Estimates for ideal, clean interfaces

R-3m Y2C(0001) on Cmcm CaSO4(100); ML-predicted r2SCAN+rVV10 (remark: this method failed a lab check: work of separation); separation work 0.83 J m-2
hexagonal Tc (0001)/tetragonal V3S (101) interface; ML-predicted r2SCAN+rVV10; separation work 4.42 J m-2